## CuAgAuAl in Cm
ML-r2SCAN meta-GGA results
plasma frequency: 7.63 eV